Estimates, from a fitted model

Columns: ML-estimated band gap [electronvolts]; ML-estimated static dielectric constant; ML-estimated Debye temperature θ_D [K]
Dy4O4Se4Zr: 1.22 23 290
NaNiP0.95As0.05O4: 4.47 7.1 550
cobalt sesquioxide (Co2O3): 1.51 13 620
Al2Ag2GeS6: 2.98 9 270
AuP2ScSe6 (space group P-31c): 1.46 13 180
K2.25Na0.75Ta2AsSe11: 1.61 12 160
Gd0.6Bi1.4Mo3O12: 2.94 17 300
ILa5O7: 4.78 18 310
GdH2BrO5: 4.95 9 300
BiLa3Se6 (space group Pnnm): 0.84 37 230
BaGdCu0.97Ag0.03Se3: 1.97 14 220
As2BaSe2: 1.48 17 190
Li2MnO6W: 2.29 20 500
BiS0.9Se0.1I: 1.50 43 140
ZrN2.325Br0.775: 2.31 14 300
Cs4F6Pb: 5.56 10 150
BeSiAs2: 1.70 11 460
TbNbS4: 1.62 18 290
Eu2CO0.5N1.5Cl2: 2.58 8 230
K19H19Hg7C4Se19O4: 2.29 9 160
NdO8TmV2: 3.55 12 400
CsGa2Gd3NiSe9: 1.47 14 200
Cs4HgS0.1Se3.9HO0.5: 1.77 9 110
YbMg0.03Nb0.97O4 (space group C2/c): 4.85 20 450